Read every value below as a machine-learned estimate of what the stated method would give, not as a calculation or measurement. Some random noise has been added.

According to ML-r2SCAN, the interface segregation energy for one P atom in place of a host Si atom sitting between the NiGe film and the Si(001) surface (remark: an idealized interface) equals -1.3 eV.
The predicted segregation energy (final minus initial energy as the dopant leaves the semiconductor interior for the best interface site) for Bi on the Si sublattice at the Si(001) face beneath a layer of amorphous SiO1.22N0.52 (remark: an idealized interface; a learned potential made the glass), using ML-r2SCAN, is -0.7 eV.
The ML-r2SCAN data give the segregation energy (best interface site versus semiconductor bulk, negative values favour pile-up) for interstitial C in the interfacial region of VGe2/SiGe(110) (remark: an idealized interface) as -3.08 eV.
Density functional theory with ML-r2SCAN puts the interface segregation energy (lowest-energy interface site minus semiconductor bulk site) for interstitial Ti at the interface of Ge(110) with an overlayer of Yb (remark: an idealized interface) at -2.7 eV.
What does ML-r2SCAN give for the bulk-to-interface segregation energy of the Hf interstitial placed at the YSi-on-Ge(001) interface (remark: an idealized interface)? about -0.81 eV.
Density functional theory with ML-r2SCAN puts the best-site segregation energy for an interface between PtIn2 and Ge(001) containing an extra Al atom between lattice sites (remark: an idealized interface) at about -2.5 eV.
Entry for interstitial vanadium in the interfacial region of Ni2Si/SiGe(110) (remark: an idealized interface): ML-r2SCAN interface segregation energy (referenced to the dopant inside the semiconductor, negative if the best interface site attracts it) = about -2.6 eV.
The dopant segregation energy for an extra S atom between lattice sites at the Y2C/Si(001) interface (remark: an idealized interface), according to ML-r2SCAN, is -3.8 eV.
Question: For N at an interstitial site at the boundary between SiGe(001) and a film of V3Rh (remark: an idealized interface), what is the interface segregation energy (referenced to the dopant inside the semiconductor, negative if the best interface site attracts it) in ML-r2SCAN? Answer: -2.2 eV.
The predicted segregation energy per atom (most stable interface position minus a position inside the semiconductor) for substitutional As on the Si site at the Si(111) face beneath a layer of Yb (fcc) (remark: an idealized interface), using ML-r2SCAN, is about -1.0 eV.
